Rough figures, taken from calculations and perturbed at random.

If approximate HSE06 is used for the complex formed by Sc substituting for Hf and Al substituting for Hf in monoclinic HfO2 (P2_1/c), the resulting metastable (2-/-) level's depth below the conduction band minimum is 4.52 eV.
With approximate r2SCAN, the minimum segregation energy for Hg in Ta at 450 K is -0.26 eV.
Approximate HSE06 E(Ge site, 2nd Si0.5Ge0.5 atomic layer) − E(main interface site) for substitutional C on Ge or Si sites at the Si0.5Ge0.5/Ge(001) interface (1.55×10¹⁴ per cm²) (remark: the alloy is an ordered stand-in): 0.06 eV.
System: the CaZn2P2 (0001)/hexagonal MoTe2 (0001) heterointerface; functional: approximate r²SCAN+rVV10 with HSE06 band edges; hole barrier from CaZn2P2 into MoTe2: about 0.64 eV.
What does approximate r²SCAN+rVV10 with HSE06 band edges give for the electron barrier from In6S7 into Li2Te of the Li2Te (111)/In6S7 (001) heterointerface? about 2.2 eV.
According to approximate r²SCAN+rVV10 with HSE06 band edges, the electron barrier from In2Se3-oct into BiI3 for a vertical BiI3/In2Se3-oct heterostructure of monolayers equals 0.7 eV.
In the case of a vertical Mo0.5W0.5S2/PtS2 heterostructure of monolayers (remark: this method failed a lab check: barrier for holes), the hole barrier from PtS2 into Mo0.5W0.5S2 from approximate r²SCAN+rVV10 with HSE06 band edges is about -1.1 eV.
The approximate HSE06 data give the (2+/3+) level's depth below the conduction band minimum for the complex formed by a vacancy on the N sublattice and Fe substituting for Ga in wurtzite GaN (P6_3mc) as about 2.88 eV.
The approximate r2SCAN prediction for the grain-boundary segregation free energy ΔG_seg of Pt alloyed with Cl (T = 450 K) is -0.6 eV.
Checked the approximate r2SCAN (2-/-) level relative to the valence band maximum for C on N's site next to Mg on Si's site in beta-Si3N4 (P63/m) (remark: C_N–Mg_Si can rearrange into a lower defect) and got 2.03 eV.
Going by approximate r2SCAN, the energy on the substitutional site in the interior of Si relative to the main interface site for Se_Ge or Se_Si at the Ge/Si(001) interface (1.69×10¹⁴ per cm²) should be -0.1 eV.
Modelling N substituting for Ge or Si at the Si0.5Ge0.5/Si(111) heterointerface (1.95×10¹⁴ per cm²) (remark: another sort of site lies lower; the alloy is an ordered stand-in) with approximate HSE06, one finds that the energy to move the dopant from the silicon interior to the Si0.5Ge0.5 interior is about 0.12 eV.
Note on the complex formed by S substituting for N and O substituting for N in alpha-GaN: binding energy Eb for neutral defects (positive means attraction) with approximate HSE06 is -0.24 eV.
Estimated binding energy Eb for neutral defects (positive means attraction) for N on O's site next to interstitial H in Si2N2O (Cmc21) (approximate HSE06): 5.51 eV.
Approximate HSE06 E(solute at interface) − E(solute in bulk In0.5Ga0.5P) for interfacial Al occupying Ga or In lattice sites in the In0.5Ga0.5P/GaAs(001) heterostructure (1.56×10¹⁴ per cm²): 0.11 eV.
